Estimated by a model fitted to DFT

SrNb4O6 (001)/Ir3Ge7 (100) stack by ML-r²SCAN+rVV10 -> work per unit area to separate the interface into two free surfaces 1.6 J/m^2
TiO2 (110) (brookite structure)–Ti (0001) interface by ML-r²SCAN+rVV10 (remark: this method failed a lab check: a work of adhesion's change between two substrates) -> reversible work per unit area to separate the interface into two free surfaces 3.6 J/m^2
NbP (001)/Nb3Ge (110) stack by ML-r²SCAN+rVV10 -> work per unit area to separate the interface into two free surfaces 4.4 J/m^2
Sr-terminated SrHfO3 (101) (orthorhombic perovskite structure)–La (001) interface by ML-r²SCAN+rVV10 (remark: this method failed a lab check: a work of adhesion's change between two substrates) -> reversible work per unit area to separate the interface into two free surfaces 1.1 J/m^2
Fm-3m Ir(110) on Pnma Cr3C(011) by ML-r²SCAN+rVV10 -> work per unit area to separate the interface into two free surfaces 6.1 J/m^2
Cmce P(010) on Fm-3m Mg2Si(110) by ML-r²SCAN+rVV10 -> work per unit area to separate the interface into two free surfaces 0.8 J/m^2
P63/mmc Ru2B3(10-12) on P42/mnm MgH2(100) by ML-r²SCAN+rVV10 (remark: this method failed a lab check: work of separation) -> work per unit area to separate the interface into two free surfaces 2.6 J/m^2
Cu2SnTe3 (010)/ferroelectric orthorhombic ZrO2 (110) stack by ML-r²SCAN+rVV10 (remark: this method failed a lab check: work of separation) -> work per unit area to separate the interface into two free surfaces 0.5 J/m^2
Fm-3m Co(111) on P6422 TaSi2(10-10) by ML-r²SCAN+rVV10 -> work per unit area to separate the interface into two free surfaces 4.1 J/m^2
Pd3S (001)/KInTe2 (110) stack by ML-r²SCAN+rVV10 (remark: this method failed a lab check: work of separation) -> work per unit area to separate the interface into two free surfaces 1.5 J/m^2
AuBr (001)/BaZnF4 (010) stack by ML-r²SCAN+rVV10 -> work per unit area to separate the interface into two free surfaces 0.2 J/m^2
P-6m2 WC(10-10) on Cmcm InPO4(112) by ML-r²SCAN+rVV10 (remark: this method failed a lab check: work of separation) -> work per unit area to separate the interface into two free surfaces 1.2 J/m^2
Fm-3m LaS(100) on Cmcm TlI(111) by ML-r²SCAN+rVV10 (remark: this method failed a lab check: work of separation) -> work per unit area to separate the interface into two free surfaces 0.7 J/m^2
Fm-3m Ag(100) on Pm-3m YAg(100) by ML-r²SCAN+rVV10 -> work per unit area to separate the interface into two free surfaces 2.4 J/m^2
HfB12 (110)/Cu2O (110) stack by ML-r²SCAN+rVV10 (remark: this method failed a lab check: work of separation) -> work per unit area to separate the interface into two free surfaces 2.7 J/m^2
P63/mmc Ru(10-11) on Pm-3m ZrRh3(111) by ML-r²SCAN+rVV10 -> work per unit area to separate the interface into two free surfaces 5.4 J/m^2